# Output of a DFT surrogate (not simulated directly)

orthorhombic K2NaAlP2 (#72), at a temperature of 300 K; ML-DFT-r2SCAN; lattice thermal conductivity without isotope scattering 2.99 W/(m K)